ML estimates for real and hypothetical materials:

ML-r²SCAN with hybrid band edges gives the interface between Pr$_{0.8}$Sn$_{0.2}$O$_{0.85}$Ge$_{0.37}$ and 4H-SiC (remark: a learned potential made the glass; this method failed a lab check; 4f levels left out) a conduction band step from 4H-SiC to Pr$_{0.8}$Sn$_{0.2}$O$_{0.85}$Ge$_{0.37}$ of -0.31 eV.

ML-r²SCAN with hybrid band edges predicts that the interface between Si$_{0.8}$Al$_{0.2}$O$_{1.38}$N$_{0.35}$ and InGaAs$_2$ (remark: a learned potential made the glass; this method failed a lab check) has a conduction band step from InGaAs$_2$ to Si$_{0.8}$Al$_{0.2}$O$_{1.38}$N$_{0.35}$ of 4.17 eV.

ML-r²SCAN with hybrid band edges gives amorphous Si0.8Ti0.2O2 on InAlAs2 (remark: a learned potential made the glass; this method failed a lab check) a conduction band step from InAlAs$_2$ to Si$_{0.8}$Ti$_{0.2}$O$_2$ of 1.95 eV.

ML-r²SCAN with hybrid band edges predicts that the interface between Tb$_{0.8}$Ta$_{0.2}$O$_{1.7}$ and GaN (remark: a learned potential made the glass; this method failed a lab check; 4f levels left out) has a conduction band step from GaN to Tb$_{0.8}$Ta$_{0.2}$O$_{1.7}$ of 1.57 eV.

ML-r²SCAN with hybrid band edges gives the interface between Nd$_2$O$_3$ and InGaAs$_2$ (remark: a learned potential made the glass; this method failed a lab check; 4f levels left out) a conduction band step from InGaAs$_2$ to Nd$_2$O$_3$ of 2.44 eV.

ML-r²SCAN with hybrid band edges, after melting in r²SCAN predicts that the interface between Al$_{0.8}$Ta$_{0.2}$O$_{1.7}$ and Si (remark: this method failed a lab check) has a conduction band step from Si to Al$_{0.8}$Ta$_{0.2}$O$_{1.7}$ of 1.31 eV.

ML-r²SCAN with hybrid band edges predicts that amorphous Nb0.7Ta0.3O2.5 on monolayer MoS2 (remark: a learned potential made the glass; this method failed a lab check) has a conduction band step from MoS$_2$ to Nb$_{0.7}$Ta$_{0.3}$O$_{2.5}$ of 0.50 eV.

ML-r²SCAN with hybrid band edges gives the interface between Al$_{0.9}$Ta$_{0.1}$O$_{1.6}$ and single-layer MoS$_2$ (remark: a learned potential made the glass; this method failed a lab check) a conduction band step from MoS$_2$ to Al$_{0.9}$Ta$_{0.1}$O$_{1.6}$ of 2.23 eV.

ML-r²SCAN with hybrid band edges gives the interface between Si$_{0.9}$Pr$_{0.1}$O$_{1.67}$N$_{0.19}$ and InP (remark: a learned potential made the glass; this method failed a lab check; 4f levels left out) a conduction band step from InP to Si$_{0.9}$Pr$_{0.1}$O$_{1.67}$N$_{0.19}$ of 3.98 eV.

ML-r²SCAN with hybrid band edges predicts that the interface between Sc$_{0.9}$Tm$_{0.1}$O$_{1.29}$N$_{0.14}$ and single-layer MoS$_2$ (remark: a learned potential made the glass; this method failed a lab check; 4f levels left out) has a conduction band step from MoS$_2$ to Sc$_{0.9}$Tm$_{0.1}$O$_{1.29}$N$_{0.14}$ of 2.74 eV.

ML-r²SCAN with hybrid band edges predicts that the interface between Si$_2$Tb$_2$O$_7$ and InGaSb$_2$ (remark: a learned potential made the glass; this method failed a lab check; 4f levels left out) has a conduction band step from InGaSb$_2$ to Si$_2$Tb$_2$O$_7$ of 3.60 eV.

ML-r²SCAN with hybrid band edges gives the interface between Hf$_{0.5}$Si$_{0.5}$O$_{1.45}$N$_{0.36}$ and single-layer MoS$_2$ (remark: a learned potential made the glass; this method failed a lab check) a conduction band step from MoS$_2$ to Hf$_{0.5}$Si$_{0.5}$O$_{1.45}$N$_{0.36}$ of 2.19 eV.